Estimates for ideal, clean interfaces

P63/mmc Cd(10-10) on Cmcm TlI(111) | ML-r²SCAN+rVV10 (remark: this method failed a lab check: work of separation) | interfacial work of separation 0.39 J/m2